Estimated by a model fitted to DFT

R-3m KLaO2(0001) on Pmn21 Ag3AsS4(010) by surrogate r2SCAN+rVV10 => separation work 0.29 J/m²
P-6m2 MoC(11-20) on Fm-3m ZrC(100) by surrogate r2SCAN+rVV10 => separation work 2.55 J/m²
film of hexagonal K3Bi(10-10) on orthorhombic LaYO3(110) by surrogate r2SCAN+rVV10 => separation work 0.73 J/m²
I41md NbP(101) on I-42d CuInTe2(103) by surrogate r2SCAN+rVV10 (remark: this method failed a lab check: work of separation) => separation work 1.98 J/m²
film of cubic Cs2SnCl6(110) on tetragonal Rb2HgO2(001) by surrogate r2SCAN+rVV10 => separation work 0.13 J/m²
film of 1T-PtTe2(0001) on cubic CdSe(110) by surrogate r2SCAN+rVV10 (remark: this method failed a lab check: work of separation) => separation work 0.3 J/m²
film of rhombohedral RbDyO2(0001) on cubic ZnSe2(110) by surrogate r2SCAN+rVV10 => separation work 0.44 J/m²
film of tetragonal TaAs(103) on cubic PbTiO3(110) by surrogate r2SCAN+rVV10 (remark: this method failed a lab check: work of separation) => separation work 0.98 J/m²
film of cubic CoGa(110) on hexagonal LaSeF(10-12) by surrogate r2SCAN+rVV10 (remark: this method failed a lab check: work of separation) => separation work 1.15 J/m²
film of orthorhombic ZrSi(111) on hexagonal TaSi2(0001) by surrogate r2SCAN+rVV10 => separation work 3.29 J/m²
film of A15 Nb3Te(110) on rhombohedral RbSmS2(10-14) by surrogate r2SCAN+rVV10 (remark: this method failed a lab check: work of separation) => separation work 1.75 J/m²
film of perovskite Ti3AlN(100) on tetragonal Nb3B2(100) by surrogate r2SCAN+rVV10 => separation work 3.79 J/m²
Pm-3n V3Si(110) on P63mc CdS(11-20) by surrogate r2SCAN+rVV10 (remark: this method failed a lab check: work of separation) => separation work 2.7 J/m²
film of marcasite-type NiSb2(110) on cubic TiIr3(110) by surrogate r2SCAN+rVV10 => separation work 3.86 J/m²
film of cubic NbO(100) on hexagonal Sc2O2S(0001) by surrogate r2SCAN+rVV10 (remark: this method failed a lab check: work of separation) => separation work 2.33 J/m²
film of cubic Ba3SnO(111) on cubic Li2Te(111) by surrogate r2SCAN+rVV10 (remark: this method failed a lab check: work of separation) => separation work 0.92 J/m²
film of cubic ScPt(110) on hexagonal Hf5Ge3(10-10) by surrogate r2SCAN+rVV10 => separation work 3.44 J/m²
film of hexagonal Mg(0001) on hexagonal SrPd5(0001) by surrogate r2SCAN+rVV10 => separation work 3.87 J/m²
Pm-3m PrCd(110) on Pmn21 WTe2(001) by surrogate r2SCAN+rVV10 => separation work 1.07 J/m²
film of cubic ScS(100) on D03 LaMg3(110) by surrogate r2SCAN+rVV10 => separation work 1 J/m²
P6/mmm YSi2(10-10) on Fd-3m Fe3O4(100) by surrogate r2SCAN+rVV10 => separation work 1.9 J/m²
film of tetragonal RbAgO(110) on orthorhombic GeSe(001) by surrogate r2SCAN+rVV10 => separation work 0.37 J/m²
Fm-3m Co2MnSi(111) on Fm-3m Rh(110) by surrogate r2SCAN+rVV10 => separation work 4.86 J/m²
film of body-centered cubic V(110) on hexagonal BN(0001) by surrogate r2SCAN+rVV10 (remark: this method failed a lab check: work of separation) => separation work 0.75 J/m²